Estimates, from a fitted model

Columns: ML-estimated refractive index; ML-estimated band gap [eV]; ML-estimated Debye temperature [K]; ML-estimated linear thermal expansion coefficient [10⁻⁶/K]
Cl₂H₈O₁₂S₃Zn₂: 1.59 6.8 350 21
Ag₆Ba₃N₆O₂₆P₂: 1.72 3.3 220 24
Al₁.₄₁Ga₀.₅₉O₃: 1.80 7.2 820 6.6
Li2Ni(CO3)2: 1.69 4.4 570 19
Ca₃Cl₉H₃PbRb₂: 1.72 4.8 200 27
BaCuEu₂O₅: 2.32 2.0 330 12
I₄O₁₂Ru: 2.22 1.9 250 22
Cl₆Cs₃FeNa: 1.63 3.2 170 30
K3In3Si6Ru2O22: 1.75 2.7 440 8
H₂Sn: 2.35 3.6 190 24
Au₂F₈Sr: 1.52 3.5 170 23
Co2PHO5: 1.72 4.0 430 9
MnNi₂O₄: 2.39 1.9 500 10
H₆O₁₀Rb₂SSe (C2/c, no. 15): 1.49 5.7 250 31
Mg₀.₃₇Mn₀.₆₃GeN₂ (Pna2₁, no. 33): 2.28 2.7 570 5.3
P42/mnm K2CuF4(Na2O)2: 1.48 3.0 380 24